Estimates, from a fitted model

For each compound: ML-estimated linear expansion coefficient [10⁻⁶ K⁻¹]; ML-estimated formation enthalpy [eV per atom]; ML-estimated average atomic volume [Å^3]; ML-estimated bulk modulus K [gigapascals]; ML-estimated Young's modulus [gigapascals]
Na3RhI3Br3 = 34, -1.13, 32, 16, 18.1
As15Pt = 13, -0.10, 21, 70, 97
Mo3Sn2 [#194] = 9, 0.01, 17.8, 160, 205
VBiS4 = 13, -0.60, 22, 38, 47.0
SnGeS4 = 10, -0.46, 25, 19, 31.9
Fe2.2Ga0.8O4 = 9, -1.79, 10.5, 180, 172
I2O3 = 27, -0.36, 18.2, 29, 44.8
Na7TiCrO7 = 21, -2.17, 13.4, 65, 79
PbS0.96Se0.04 = 21, -0.50, 26, 53, 73
Ag0.23Cd0.77 = 28, -0.05, 20, 63, 47.5
MgPb = 28, -0.18, 26, 38, 28.8
Na8SiP4 = 29, -0.58, 23, 31, 40.0
Ni0.1Zn0.9O = 5.6, -1.75, 11.7, 140, 122
Dy2W3S12 = 12, -1.00, 24, 32, 41.7
Fe1.96Mn0.04SiO4 = 8, -2.20, 10.9, 140, 136
GeWO4 = 5.4, -1.97, 10.7, 190, 239
SrP2O4 = 15, -2.59, 15.2, 41, 58
ordered Hf0.75Ti0.25O2 = 7.0, -3.65, 11.3, 180, 246
As0.03Si0.97 = 3.0, -0.05, 20, 90, 140
Rb3Ni3PO13 = 23, -1.15, 16.1, 36, 44.5
LaCr0.9Mg0.1O3 = 9, -3.20, 11.7, 180, 238
Ho6AgS8 [#148] = 11, -2.12, 22, 80, 93
Li0.2Ag0.8F = 26, -1.50, 13.9, 57, 30.4
Mn2.94Co0.06PdN0.89 = 13, -0.42, 12.6, 130, 191